{"compound": "AcAgAu5Se4", "space_group": "Amm2, orthorhombic", "method": "ML-HSE06", "estimated VBM–CBM gap [eV]": 0.04}
{"compound": "amorphous indium tin gallium oxide (In0.46Sn0.31Ga0.23O1.655)", "method": "ML-r2SCAN", "remark": "a learned potential made the glass", "ε(0)": 14.9}
{"compound": "amorphous Fe–Ni–B (76 at.% Fe, 7 at.% Ni and 17 at.% B)", "method": "ML-r2SCAN", "remark": "a learned potential made the glass; the modulus is about 15% above a fully relaxed glass's", "Young modulus [GPa]": 165}
{"compound": "monolayer GeS on Td-MoTe2", "method": "ML-r²SCAN+rVV10", "work per unit area to rigidly separate the interface [J/m²]": 0.31}